Compound & Space group & Theory & Electrical resistivity at 300 K [uOhm cm] \\
\hline
Nd$_2$GaCo$_8$Si$_9$ (neodymium gallium cobalt silicide) & P2$_1$ & ML-r²SCAN & 56 \\
Ba2LiMg3Pt2 & C2/c & ML-PBEsol+SOC & 49 \\